trigonal Sc3Zn3Ir2Au4 intermetallic (space group P-3m1) | ML-r²SCAN | incompressibility K 139 GPa
monoclinic Y2Pt2Si2B (space group C2/m) | ML-r²SCAN | elastic constant C13 89 GPa
Ca3Sn2Zn4 (space group C2/m) | ML-r²SCAN | density 4.92 g/cm³
hexagonal Sb3TeS2 (space group P-6) | ML-r²SCAN+rVV10 | bandgap calculated with spin–orbit coupling (SOC) 0.01 eV
hexagonal titanium telluride (Ti2Te3) (space group P63/mcm) | ML-r²SCAN | lowest Drude plasma frequency 1.06 eV
BN (110) [F-43m] on CuInO2 (11-20) [R-3m], fit 2 | ML-r²SCAN+rVV10 with HSE06 band edges | conduction band discontinuity ΔEc (positive if higher in BN) 2.96 eV
CsCuSe6 (space group P-1) | ML-r²SCAN+rVV10 | elastic constant C33 34 GPa
tetragonal indium chromium sulfide (InCr3S6) (space group I41/amd) | ML-r²SCAN | μ_0M_s 0.397 T
rhombohedral SrHfPd3Rh4 intermetallic (space group R3) | ML-r²SCAN | ΔEf with SOC -0.42 eV per atom
hexagonal Ti4AlC2S (space group P-6m2) | ML-r²SCAN | spectral reflectance R(λ) at 450 nm 43.8 %
tetragonal nickel arsenide (Ni5As) (space group P4/mmm) | ML-r²SCAN | VLT (10 nm film) 23.1 %
NbCBa (space group Imma) | ML-r²SCAN | ħω_p (max) 3.40 eV